Crystal	Symmetry	Case	Functional	Electron affinity (EA) [eV]
Fr2KMnF6	C2/m, monoclinic	(001) surface plane, from the bulk band edges	ML-r2SCAN+U	2.2
MnO2F3	P21/c, monoclinic	(001) surface plane, from the bulk band edges	ML-DFT-HSE06	7.0
Cs3P2(NO3)3F6	C2/c, monoclinic	(100) surface plane, from the bulk band edges	ML-DFT-r2SCAN	2.8
CsPbSb	P3m1, trigonal	(11-21) surface plane, from the bulk band edges	ML-DFT-r2SCAN	2.7